A machine-learned model estimated all of the following values to approximate the stated functional; they are not calculations or measurements. Some random noise has been added.

The value we adopt for the ML-estimated r2SCAN energy of segregation (dopant at the optimal interface site minus dopant in the semiconductor) of a substitutional Se atom at the interface that Si(001) forms with amorphous Sn0.6Zn0.4O1.6 (remark: an idealized interface; a learned potential made the glass) is about -1.84 eV.
If you need the dopant segregation energy for interstitial N where La meets Ge(110) (remark: an idealized interface), ML-estimated r2SCAN gives -2.89 eV.
ML-estimated r2SCAN | Au at an interstitial site sitting between the amorphous Tb2O3 film and the Si(001) surface (remark: an idealized interface; a learned potential made the glass) | segregation energy (final minus initial energy as the dopant leaves the semiconductor interior for the best interface site) | -2.56 eV
For the dopant segregation energy (positive if the dopant prefers the semiconductor interior to every interface site) of B on a host lattice site placed at the Ti5Ge3-on-Ge(001) interface (remark: an idealized interface), ML-estimated r2SCAN yields -0.6 eV.
Within ML-estimated r2SCAN, the energy of segregation (dopant at the optimal interface site minus dopant in the semiconductor) for Be occupying one Ge site at an interface site in the amorphous La2O3/Ge(001) stack (remark: an idealized interface; a learned potential made the glass) comes to -1.7 eV.
Checked the ML-estimated r2SCAN interfacial dopant segregation energy for Sn at a site normally held by Ge at an interface site in the CoSi (FeSi type)/Ge(111) stack (remark: an idealized interface) and got -0.6 eV.
For the segregation energy (minimum dopant energy over interface sites minus its energy within the semiconductor) of an extra Ta atom between lattice sites at the boundary between Si(001) and a film of ScP (relaxed from COD 2310238) (remark: an idealized interface), ML-estimated r2SCAN yields -0.28 eV.
For a single B interstitial at the boundary between Si(001) and a film of ScPd3 (remark: an idealized interface), ML-estimated r2SCAN gives the segregation energy as -2.41 eV.
Method: ML-estimated r2SCAN; property: solute segregation energy (energy with the dopant at its preferred interface site less that with it in the semiconductor); structure: the C interstitial in the interfacial region of Os/Ge(111) (remark: an idealized interface); value: about -3.05 eV.
For the minimum segregation energy (interface minus semiconductor interior, at the most favourable site) for a single S atom replacing Si at the plane of contact between amorphous Al2O3 and Si3Ge(001) (remark: an idealized interface; a learned potential made the glass), the ML-estimated r2SCAN value is about -1.8 eV.
The table lists the ML-estimated r2SCAN segregation energy (best interface site versus semiconductor bulk, negative values favour pile-up) for the Sn_Si substitutional defect placed at the amorphous Nb2O5-on-Si(001) interface (remark: an idealized interface; a learned potential made the glass) as about -0.4 eV.
ML-estimated r2SCAN predicts the segregation energy per atom (most stable interface position minus a position inside the semiconductor) for the K (bcc)/Si(001) heterointerface hosting the Sn-on-Si substitution (remark: an idealized interface) to be about -1.0 eV.
For Ge on a host lattice site at the boundary between Si(001) and a film of Mo3Ge (remark: an idealized interface), the ML-estimated r2SCAN interfacial segregation energy is 0.2 eV.
